Estimated by a model fitted to DFT

Within ML-r2SCAN+rVV10, the silicon carbide (110) (F4̄3m)/BeO₂H₂(001) interface is found to have a work of separation of 2.3 J/m2.

the Gd₂BiO₂(001)/sodium(100) interface was studied in ML-r2SCAN+rVV10, where its work of separation equals 1.37 J/m2.

the scandium oxysulfide (0001)/boron arsenide (111)B interface was studied in ML-r2SCAN+rVV10, where its work of separation equals 1.29 J/m2.

the pentatantalum trisilicide (110)/trititanium aluminide (101̄0) interface was studied in ML-r2SCAN+rVV10, where its work of separation equals 4.51 J/m2.

the CoSn(202̄1)/hafnium(101̄1) interface was studied in ML-r2SCAN+rVV10, where its work of separation equals 3.49 J/m2.

Within ML-r2SCAN+rVV10, the protactinium(110)/zirconium monosilicide (001) interface is found to have a work of separation of 3.28 J/m2.

Within ML-r2SCAN+rVV10, the Hf₃Si₂(110)/tin(100) interface is found to have a work of separation of 3.23 J/m2.

the PaAs₂(001)/tungsten monoboride (112) interface was studied in ML-r2SCAN+rVV10, where its work of separation equals 2.23 J/m2.